Q: What does an ML model of a dielectric-dependent hybrid with spin–orbit coupling give for the β-Al0.75In0.25GaO3/β-AlGaO3 heterojunction on β-Al0.25Ga1.75O3(−201) (remark: this method failed a lab check)?
A: The CBO (β-AlGaO3 − β-Al0.75In0.25GaO3) is 0.33 eV.

Task: estimate the ML model of a dielectric-dependent hybrid with spin–orbit coupling result for the KTa0.5Sb0.5O3/PbSnO3 heterojunction on LaScO3(001) (remark: this method failed a lab check).
Answer: CBO (PbSnO3 − KTa0.5Sb0.5O3) -0.71 eV

Task: estimate the ML model of a dielectric-dependent hybrid with spin–orbit coupling result for the SrZr0.5Sn0.5O3/Ba0.5Ca0.5HfO3 heterojunction on K0.5Na0.5TaO3(001) (remark: this method failed a lab check).
Answer: CBO (Ba0.5Ca0.5HfO3 − SrZr0.5Sn0.5O3) -0.66 eV

Q: What does an ML model of a dielectric-dependent hybrid with spin–orbit coupling give for the BaTiO3/Ba0.5Sr0.5Sn0.25Ti0.75O3 heterojunction on GdScO3(001) (remark: this method failed a lab check)?
A: The CBO (Ba0.5Sr0.5Sn0.25Ti0.75O3 − BaTiO3) is 0.08 eV.